Task: estimate the ML-DFT-r2SCAN result for tetragonal Sc4RhCu5 (P4/mmm).
Answer: wavelength (dip in reflectance) 457 nm

Q: What does ML-r²SCAN+rVV10 give for tetragonal Ba2La4Nb3O2 (I4/mmm)?
A: The wavelength (dip in reflectance) is 522 nm.

Q: What does ML-DFT-r2SCAN give for orthorhombic Ca3Ni2P3 (Cmcm)?
A: The wavelength (dip in reflectance) is 506 nm.

Q: What does ML-DFT-r2SCAN give for rhombohedral Li5Ge2 (R-3m)?
A: The wavelength (dip in reflectance) is 585 nm.

Task: estimate the ML-DFT-r2SCAN result for cubic MnCo4Zn (F-43m).
Answer: wavelength (dip in reflectance) 463 nm

Task: estimate the ML-DFT-r2SCAN result for Ca2Au3Bi (Pmm2).
Answer: wavelength (dip in reflectance) 566 nm

Q: What does ML-DFT-r2SCAN give for rhombohedral AcAgZr4Ge2 (R-3m)?
A: The wavelength (dip in reflectance) is 504 nm.

Q: What does ML-DFT-r2SCAN give for rhombohedral Sc4Pt3Cu (R-3m)?
A: The wavelength (dip in reflectance) is 428 nm.

Q: What does ML-DFT-r2SCAN give for tetragonal Ca3Pd2Au (P4/mmm)?
A: The wavelength (dip in reflectance) is 472 nm.

Task: estimate the ML-DFT-r2SCAN result for tetragonal IrTlCo (P4/nmm).
Answer: wavelength (dip in reflectance) 478 nm

Q: What does ML-DFT-r2SCAN give for orthorhombic Ti3AgC (Cmcm)?
A: The wavelength (dip in reflectance) is 453 nm.

Q: What does ML-DFT-r2SCAN give for tetragonal ZnPt3Ga4 (P4/mmm)?
A: The wavelength (dip in reflectance) is 497 nm.

Q: What does ML-DFT-r2SCAN give for WFeSi2 (P4/mmm)?
A: The wavelength (dip in reflectance) is 531 nm.

Task: estimate the ML-DFT-r2SCAN result for hexagonal Sc2ZnZr3 (P-6m2).
Answer: wavelength (dip in reflectance) 540 nm

Q: What does ML-DFT-r2SCAN give for tetragonal Sr2Zr3P4Ir2Au3 (I-4m2)?
A: The wavelength (dip in reflectance) is 619 nm.

Q: What does ML-DFT-r2SCAN give for Hf2RuB2 (P4/mbm)?
A: The wavelength (dip in reflectance) is 507 nm.